Task: estimate the ML-HSE06 on a learned potential's paths result for V_Sb migration in Mg₂SbN₃ (space group Imm2, no. 44) (ion charge: 3, path: the easiest).
Answer: migration barrier 1.82 eV

Q: What does ML-r2SCAN on a learned potential's paths give for Al migration by the interstitial mechanism in In3AlP4 (space group P-43m) (charge: 3, path: the easiest)?
A: The migration barrier is 1.59 eV.

Task: estimate the ML-r2SCAN on a learned potential's paths result for Al interstitial migration in Sr₂Al₃Ge (space group Fmmm, no. 69) (path: the easiest).
Answer: migration barrier 0.66 eV

Q: What does ML-HSE06 on a learned potential's paths give for Ca migration by the vacancy mechanism in CaV2O6 (space group C222) (charge: 2, path: the easiest)?
A: The migration barrier is 1.62 eV.

Task: estimate the ML-r2SCAN on a learned potential's paths result for Cu interstitial migration in PdCu₃ (space group Pm-3m, no. 221) (path: the easiest).
Answer: migration barrier 0.16 eV

Q: What does ML-HSE06 on a learned potential's paths give for S migration by the interstitial mechanism in Zn4TeS3 (space group P-43m) (path: the easiest)?
A: The migration barrier is 0.61 eV.

Task: estimate the ML-r2SCAN+rVV10 on a learned potential's paths result for Tl migration by the interstitial mechanism in Cs3TlBi2 (space group Ibam) (charge: 3, path: the easiest).
Answer: migration barrier 0.41 eV

Q: What does ML-HSE06 on a learned potential's paths give for V_Cu migration in Cu₂CTe₃ (space group Cc, no. 9) (ion charge: 1, path: the easiest)?
A: The migration barrier is 0.54 eV.

Q: What does ML-r2SCAN+U on a learned potential's paths give for V_Na migration in Na₂CoRhO₄ (space group R-3m, no. 166) (ion charge: 3, path: the easiest)?
A: The migration barrier is 0.69 eV.

Q: What does ML-HSE06 on a learned potential's paths give for O migration by the vacancy mechanism in Be2TiO4 (space group P4322) (charge: -2, path: the easiest)?
A: The migration barrier is 1.00 eV.

Q: What does ML-HSE06 on a learned potential's paths give for V_Sr migration in SrFe₂O₄ (space group I4₁md, no. 109) (ion charge: 2, path: the easiest)?
A: The migration barrier is 1.63 eV.

Task: estimate the ML-r2SCAN on a learned potential's paths result for V_Pd migration in YPd₉Au₂ (space group Cmc2₁, no. 36) (path: the easiest).
Answer: migration barrier 0.89 eV